formula, space group, system, method, remark, E_form (EF at midgap) [eV]
In3AlN4, Pm, "interstitial N, in the growth that favours it most", ML-r²SCAN with HSE06 band edges, further charges may be stable, 2.91
monoclinic LaAs2, Cc, "O replacing As (OAs), in the growth limit that most favours this defect", ML-r²SCAN with HSE06 band edges, further charges may be stable, 1.78
orthorhombic ordered InAs0.75P0.25, Pmm2, "Ge replacing P (GeP), in the growth limit that most favours this defect", ML-r²SCAN+rVV10 with HSE06 band edges, further charges may be stable, 0.70
cubic ordered In0.125Ga0.875As, F-43m, "Rh replacing In (RhIn), in the growth limit that most favours this defect", ML-r²SCAN with HSE06 band edges, further charges may be stable, 1.99